Surrogate-model predictions

ML-estimated HSE06 gives bromine at a fluorine site paired with silicon in place of one calcium atom in fluorite CaF2 (remark: shallow levels aren't counted) a thermodynamic -3/-4 level above the valence band of 9.43 eV.

surrogate HSE06 gives the Be-on-C substitution with P on the Si sublattice as its nearest neighbour in 4H-SiC (remark: shallow levels aren't counted) a transition level for +1/0 relative to the VBM of 0.49 eV.

surrogate HSE06 predicts that the B_Hf-N_i complex in monoclinic HfO2 (remark: shallow levels aren't counted) has a thermodynamic charge transition level (+4/+2) from the valence band of 0.6 eV.

surrogate HSE06 predicts that the V_Ga defect adjacent to the N interstitial in wurtzite GaN (remark: shallow levels aren't counted) has a +1/0 ionization level above the VBM of 1.08 eV.

ML-estimated HSE06 predicts that a nearest-neighbor pair of a Zn atom occupying a Ga site and Zn at a Ga site in zinc-blende GaP (remark: shallow levels aren't counted) has a E(0/-1) − E_VBM of 0.06 eV.

surrogate HSE06 gives a nearest-neighbor pair of N in place of one O atom and a C_Zr substitution in monoclinic ZrO2 (space group P21/c) (remark: shallow levels aren't counted) a transition level above valence band (+3/-1) of 2.33 eV.

estimated HSE06 predicts that the nearest-neighbour pair of Sr occupying one Hf site and a single Ge atom replacing Hf in HfZrO4 (space group Pc) (an ordered alloy) (remark: shallow levels aren't counted) has a ε(0/-2) above the valence band maximum of 1.49 eV.

ML-HSE06 gives Mg on Si's site next to interstitial C in β-Si3N4 (remark: shallow levels aren't counted) a transition level for +2/+1 relative to the VBM of 0.2 eV.